# A fitted model's guesses for known or invented materials (not calculations)

Task: estimate the ML-r2SCAN meta-GGA result for NaCr₂RhO₈(1 3 1) surface (No. 12).
Answer: ionization energy 6.74 eV

Task: estimate the ML-r2SCAN+U result for Mn2CrSbO6 (R3).
Answer: electron effective mass 0.64 electron masses

Q: What does ML-r2SCAN meta-GGA give for ordered Cd₀.₂Zn₀.₈Se(1 0 0) surface (No. 82)?
A: The ionization energy is 5.96 eV.

Task: estimate the ML-r2SCAN meta-GGA result for Te dissolved in Pt at 550 K.
Answer: free energy of segregation to grain boundaries -0.77 eV

Q: What does ML-r2SCAN+rVV10 give for the 1L-MoSSe (S side down)/titanium disulfide interface?
A: The unrelaxed work of separation is 0.29 J/m².

Q: What does ML-r2SCAN meta-GGA give for a Ru₃Rh gate on a-ZrO₂ (remark: a learned potential made the glass)?
A: The unrelaxed work of separation is 1.99 J/m².

Task: estimate the ML-r2SCAN meta-GGA result for Al₃RhO₆ (No. 14).
Answer: electron effective mass 2.8 electron masses

Q: What does ML-r2SCAN+rVV10 give for Y₄Hg₂N(3 3 1) surface (No. 227)?
A: The surface energy is 1.41 J/m².

Q: What does ML-HSE06 hybrid DFT give for BeSi₂N₂ (No. 186)?
A: The predicted band gap is 1.56 eV.

Task: estimate the ML-HSE06 hybrid DFT result for LiZrFeP (No. 216).
Answer: predicted band gap 1.52 eV

Task: estimate the ML-r2SCAN meta-GGA result for amorphous Ga93Ta7 oxide (remark: a learned potential made the glass).
Answer: formation energy -2.31 eV/atom

Q: What does ML-r2SCAN meta-GGA give for TaSeO₅ (No. 1)?
A: The static dielectric constant is 16.1.

Task: estimate the ML-G0W0 with spin-orbit coupling result for BeZnC (No. 216).
Answer: predicted band gap 1.47 eV

Q: What does ML-r2SCAN+rVV10 give for Sr(001) on Ta2C(01−12) (anti-CdI2 structure) (remark: this method failed a lab check)?
A: The work of separation is 1.75 J/m².

Q: What does ML-r2SCAN+rVV10 with HSE06 band edges give for R3m GeTe(11-20) on Fm-3m ZrO2(110), fit 2?
A: The valence offset (film less substrate) is 3.75 eV.

Task: estimate the ML-r2SCAN+rVV10 result for Cd₁₂Hg₄Te₄Se₃S₉ (No. 129).
Answer: bulk modulus 51.4 GPa

Q: What does ML-r2SCAN+rVV10 give for P4/nmm HfSiS(001) on Fm-3m Cr2Te(111) (remark: this method failed a lab check)?
A: The work of separation is 1.02 J/m².

Q: What does ML-HSE06 hybrid DFT give for Li₄Al₃InTe₈ (No. 122)?
A: The electronic permittivity is 5.69.

Task: estimate the ML-r2SCAN+rVV10 result for Ba₃PbBi₆Se₁₃ (No. 11).
Answer: formation energy -1.00 eV per atom

Q: What does ML-r2SCAN+rVV10 give for amorphous Ge24As17Se59 (remark: a learned potential made the glass)?
A: The density is 4.28 g/cm³.

Q: What does ML-r2SCAN with hybrid band edges give for a film of a-Sc₂Si₂O₇ on gallium nitride (remark: a learned potential made the glass; this method failed a lab check)?
A: The electron barrier is 2.98 eV.

Task: estimate the ML-r2SCAN+rVV10 result for melt-quenched amorphous In₅₅S₃₂Ge₁₃ (remark: a learned potential made the glass).
Answer: Young's modulus 43.3 GPa

Q: What does ML-r2SCAN+rVV10 with HSE06 band edges give for Ga on Sc's site in TmScS3 (Pnma) (remark: further charges may be stable; 4f levels left out)?
A: The transition level above valence band (+1/0) is 0.01 eV.

Q: What does ML-r2SCAN+rVV10 give for monolayer h-BN on PdBi2?
A: The unrelaxed work of separation is 0.27 J/m².